* NaTaO₃(010)/Ru(0001) interface: ML-r2SCAN+rVV10 (remark: this method failed a lab check) work of separation 0.74 J/m²
* Ti₈InSb₂ (titanium indium antimonide) (C2/m): ML-r2SCAN+rVV10 formation energy -0.33 eV per atom
* indium oxide chloride (Pmmn): ML-r2SCAN+U+rVV10 and HSE06 electronic permittivity 3.34
* WZn₃Pb₄ intermetallic (Pm): ML-r²SCAN bulk modulus 57 GPa